Output of a DFT surrogate for materials that may not exist (not calculations).

When Cd$_{2}$AlSbTe$_{2}$ (space group Pmmm) is calculated with ML-HSE06 hybrid DFT, the predicted band gap is 1.33 eV. When CuPbSnTe$_{3}$ (space group Pm) is calculated with ML-DD-r2SCANH with spin-orbit coupling, the predicted band gap is 0.30 eV. When NdSe$_{2}$ (space group R3m) is calculated with ML-HSE06 hybrid DFT (remark: 4f levels left out), the predicted band gap is 0.06 eV. When Ba$_{3}$Hf$_{2}$Cu$_{2}$P$_{4}$ (space group P$\bar{3}$m1) is calculated with ML-HSE06 hybrid DFT, the predicted band gap is 0.00 eV. We ran ML-DD-r2SCANH with spin-orbit coupling on CsMgScS$_{3}$ (space group Cmcm) and found that its predicted band gap is 4.23 eV. When C$_{18}$H$_{10}$N$_{2}$Sn$_{2}$ (space group Pmn2$_{1}$) is calculated with ML-HSE06 hybrid DFT, the predicted band gap is 2.96 eV. When SrPdF$_{6}$ (space group P2$_{1}$2$_{1}$2$_{1}$) is calculated with ML-HSE06 hybrid DFT, the predicted band gap is 4.18 eV. When Cs$_{3}$K$_{3}$V$_{2}$S$_{2}$O$_{6}$ (space group C2/m) is calculated with ML-HSE06 hybrid DFT, the predicted band gap is 3.72 eV.